Surrogate-model predictions

γ-AgI(110) on top of monoclinic Sr2B2O5(001)
functional: ML-predicted r2SCAN+rVV10
separation work: 0.27 J/m^2

R-3m Bi(0001) on P63/mmc Zr3Al3C5(0001)
functional: ML-predicted r2SCAN+rVV10
separation work: 1.12 J/m^2

δ-NbN(100) on top of tetragonal ZnGeAs2(110)
functional: ML-predicted r2SCAN+rVV10
remark: this method failed a lab check: work of separation
separation work: 1.3 J/m^2

orthorhombic Pd2B(010) on top of L12 Ni3Si(100)
functional: ML-predicted r2SCAN+rVV10
separation work: 3.87 J/m^2

cubic ZnSe(110) on top of cubic RuGe(110)
functional: ML-predicted r2SCAN+rVV10
separation work: 0.93 J/m^2

cubic ZrN(100) on top of tetragonal YSi2(001)
functional: ML-predicted r2SCAN+rVV10
separation work: 1.86 J/m^2

Ce(111) on Si-ended W5Si3(110) (W5Si3 structure)
functional: ML-predicted r2SCAN+rVV10
remark: this method has passed no lab check, and failed one on pairs that react
ideal work of separation (W_sep): 3.04 J/m^2

hexagonal Nb4AlC3(0001) on top of tetragonal NaMgAs(001)
functional: ML-predicted r2SCAN+rVV10
remark: this method failed a lab check: work of separation
separation work: 0.76 J/m^2

P21/m ZrTe3(001) on Fm-3m ScSe(100)
functional: ML-predicted r2SCAN+rVV10
separation work: 1.04 J/m^2

rock-salt NdS(100) on top of α-Ti3AlC2(0001)
functional: ML-predicted r2SCAN+rVV10
separation work: 2.07 J/m^2

trigonal Ti2O(0001) on top of pyrite-type PdAs2(111)
functional: ML-predicted r2SCAN+rVV10
separation work: 3.74 J/m^2

Cmcm SrSn(111) on P63/mmc Ti(0001)
functional: ML-predicted r2SCAN+rVV10
separation work: 2.18 J/m^2